Estimates for ideal, clean interfaces

Task: estimate the ML-predicted r2SCAN+rVV10 result for Pm-3n Nb3Te(111) on P63/mmc Ti(10-10).
Answer: ideal work of separation 4.19 J m⁻²

Task: estimate the ML-predicted r2SCAN+rVV10 result for a trigonal Ta2C(0001)/perovskite YScO3(100) junction (remark: this method failed a lab check: work of separation).
Answer: ideal work of separation 2.33 J m⁻²

Q: What does ML-predicted r2SCAN+rVV10 give for P4/mmm CoPt(101) on R-3m PtTe(0001)?
A: The ideal work of separation is 1.63 J m⁻².

Task: estimate the ML-predicted r2SCAN+rVV10 result for a film of Ce(001) on B-terminated YB2(0001) (remark: this method has passed no lab check, and failed one on pairs that react).
Answer: ideal work of separation 5.86 J m⁻²

Task: estimate the ML-predicted r2SCAN+rVV10 result for Fd-3m ZrW2(110) on Fd-3m Ca2Nb2O7(110) (remark: this method failed a lab check: work of separation).
Answer: ideal work of separation 1.99 J m⁻²

Task: estimate the ML-predicted r2SCAN+rVV10 result for a cubic LuS(100)/hexagonal Nb4AlC3(0001) junction.
Answer: ideal work of separation 2.34 J m⁻²

Q: What does ML-predicted r2SCAN+rVV10 give for Cmcm SrSn(111) on Fm-3m InTe(110)?
A: The ideal work of separation is 1.02 J m⁻².

Task: estimate the ML-predicted r2SCAN+rVV10 result for P21/m Nb2Se3(10-1) on Im-3m Li(110).
Answer: ideal work of separation 1.69 J m⁻²